Estimated by a model fitted to DFT

GaN, nickel-gallium pair (Niᵢ–Gaᵢ) by estimated HSE06 => binding energy (positive if they attract) (Fermi level at mid-gap) 0.24 eV
β-Ga₂O₃ (#12), Mnᵢ diffusion, singly positive by ML-HSE06 => migration barrier 0.3 eV